Neural-network predictions for real and hypothetical materials (not calculations):

Na2BaKF8 (P2/m); ML-r²SCAN shifted to the HSE06 gap; birefringence at a wavelength of 589 nm 0.49
Cs4Rb3CaSbTe3 (C2/m); ML-HSE06+D3; predicted SOC-corrected band gap 1.78 eV
SrCa5Mg4 (P4/mmm); ML-r²SCAN; elastic stiffness constant C33 30 GPa
rhombohedral BaRa4O5 (R-3m); ML-r²SCAN+rVV10; atomization energy per atom 5.04 eV/atom
CuAl5Se8 (F-43m); ML-r²SCAN; hole-polaron binding energy Eb 42 meV
tetragonal RhYCo6 (I4/mmm); ML-r²SCAN; ρ_calc 8.41 g/cm^3
orthorhombic InCo3Fe2 (Pmm2); ML-r²SCAN; reflectance at a wavelength of 650 nm 58.0 %
tetragonal BaPrH2C12 (P-4m2); ML-r²SCAN; atomization energy per atom 6.51 eV/atom